Estimates, from a fitted model

# ML-estimated longitudinal sound velocity v_L [km s⁻¹]
F4̄3m MgOSb: 4.6
Y3Sn: 4.3
Im3̄m Fe₀.₉₉Mn₀.₀₁: 5.9
AgBrCl₃Gd: 3.1
Ta₀.₇₆W₀.₂₄C: 6.4
MnSbTi: 4.8
RhSbTi: 5.3
SrC₀.₉Si₀.₁O₃: 5.3
F2: 2.5
BBaTi₂: 4.3
NiSi₂W₂: 5.8
P6₃/mmc AlNNb₂: 7.0
PrSbZr: 4.1
Sb₄V: 3.5
AsMg: 4.9
AgCdInSe₃: 3.5
Ag₂Se₀.₉₆S₀.₀₄: 3.1
Cr₆Ge₆Mo: 5.4
H₄S: 3.0
C₂CaO₆Zn: 6.6
P6̄2m AgCDy: 4.7
Si0.97In0.03C1.017B0.015: 11
C₂Zr₃: 6.8
Al₂Cs₂Se₇: 2.4
P6₃/mmc Cd₀.₄Zn₀.₆: 3.6
Imm2 GeH₂Mg₂O₅: 6.3
LuTaTe4: 2.7
Ca₂.₉₉Mg₀.₀₁Fe₁.₉₄Ga₀.₀₆Si₃O₁₂: 8
As₀.₅Bi₀.₅Ga: 3.8
CoF₄Rb: 4.3
AgBr₃K₂: 2.9